ML-r2SCAN, from the Fermi surface gives Ba14SrY (space group P-3m1, No. 164) a mean plasma frequency of 1.2 eV.
ML-r2SCAN+rVV10 predicts that Sc2AgSe (space group Cmcm, No. 63) has a bulk modulus of 87 GPa.
an ML model of a dielectric-dependent hybrid + SOC gives the junction between LaGaO3 and K0.5Na0.5Ta0.75Nb0.25O3 grown on Ba0.5Sr0.5Hf0.75Ti0.25O3(001) (remark: this method failed a lab check) an electron barrier from the first layer into the second of -1.8 eV.
ML-r²SCAN gives Sr2IrTaO6 (space group I4/m, No. 87) an energy of formation of -2.7 eV/atom.
ML-r2SCAN with HSE06's shift predicts that amorphous Hf-Lu-Si-O (cation ratio Hf:Lu:Si = 62:31:7) (remark: a learned potential made the glass; this method failed a lab check) has an estimated Tauc gap of 5.6 eV.
ML-r2SCAN with HSE06 band edges predicts that substitutional tellurium on the selenium site (Te_Se) in Zn3MnSe4 (space group P-43m, No. 215) (remark: further charges may be stable) has a transition level above valence band (0/-1) of 2.7 eV.
ML-GGA-PBEsol gives the (112) surface of ScZr2Ga (space group I4/mmm) a surface energy of 1.6 J/m2.
ML-r²SCAN gives the (100) surface plane of CuNbS3 (space group Pnma, No. 62) (from the bulk band edges) an ionization energy of 5.6 eV.
ML-r²SCAN gives Na3Y(BO3)2 (space group P21/c, No. 14) an estimated band gap of 4.4 eV.
ML-DD-RSH-CAM predicts that substitutional vanadium on the titanium site in ZrTi7O16 (space group P1, No. 1) (remark: further charges may be stable) has a transition level above valence band (0/-1) of 2.7 eV.
ML-r2SCAN with HSE06 band edges predicts that substitutional magnesium on the gallium site (Mg_Ga) in InGa3P4 (space group P-43m, No. 215) (at the defect's most favorable μ limit) (remark: further charges may be stable) has a formation energy with Fermi level in mid gap of 0.2 eV.
ML-r²SCAN predicts that the (10-1) surface plane of Co9Ga8Sb2 (space group P-1, No. 2) has a surface energy of 1.1 J/m2.
ML-r²SCAN gives amorphous tungsten-palladium-iridium (67 at.% W, 27 at.% Pd and 6 at.% Ir) (remark: a learned potential made the glass) a formation energy of 0.3 eV/atom.
ML-r²SCAN gives a CuZr/a-ZrO2 stack (remark: a learned potential made the glass) a unrelaxed work of separation of 3.7 J/m².
ML-HSE gives Co2GaF7 (space group C2221, No. 20) an electronic permittivity of 2.3.
ML-r2SCAN+rVV10 predicts that B3AlAs4 (space group P-43m, No. 215) has a mean linear thermal expansion at 300 K of 4 ppm/K.